{"compound": "a-Se₃₈Ga₃₇Nb₂₅", "method": "ML-r²SCAN+rVV10", "remark": "a learned potential made the glass", "E [GPa]": 64}
{"compound": "a-Y₂O₃-WO₃-HfO₂ (molar ratio 30.7:35.3:34)", "method": "ML-r²SCAN+rVV10", "remark": "a learned potential made the glass", "E [GPa]": 93}
{"compound": "a-Ge₀.₉₅La₀.₀₅O₀.₇₉N₀.₇₉", "method": "ML-r²SCAN+rVV10", "remark": "a learned potential made the glass", "E [GPa]": 101}
{"compound": "a-H₃₇Se₃₂Ti₃₁ (ρ = 1.872 g/cm³)", "method": "ML-r²SCAN+rVV10", "remark": "a learned potential made the glass", "E [GPa]": 64}
{"compound": "a-Te₅₀Se₄₇As₃", "method": "ML-r²SCAN+rVV10", "remark": "a learned potential made the glass", "E [GPa]": 16.6}
{"compound": "a-HfO₂-La₂O₃-SiO₂-ZrO₂ (molar ratio 41.2:17.6:22.4:18.8)", "method": "ML-r²SCAN+rVV10", "remark": "a learned potential made the glass", "E [GPa]": 104}
{"compound": "a-SnO₂-Ga₂O₃-ZnO-In₂O₃ (molar ratio 75.7:10.7:11.3:2.3)", "method": "ML-r²SCAN+rVV10", "remark": "a learned potential made the glass", "E [GPa]": 127}
{"compound": "amorphous B38Ti39Se23", "method": "ML-r²SCAN+rVV10", "remark": "a learned potential made the glass", "E [GPa]": 140}
{"compound": "amorphous Ge22Si68Se10", "method": "ML-r²SCAN+rVV10", "remark": "a learned potential made the glass", "E [GPa]": 88}
{"compound": "a-TiO₂-SnO₂ (28 mol% SnO₂, balance TiO₂)", "method": "ML-r²SCAN+rVV10", "remark": "a learned potential made the glass", "E [GPa]": 123}
{"compound": "amorphous Sn49Ge32Zn19 oxide", "method": "ML-r²SCAN+rVV10", "remark": "a learned potential made the glass", "E [GPa]": 102}
{"compound": "a-BaO-MgO (46 mol% MgO, balance BaO)", "method": "ML-r²SCAN+rVV10", "remark": "a learned potential made the glass", "E [GPa]": 55}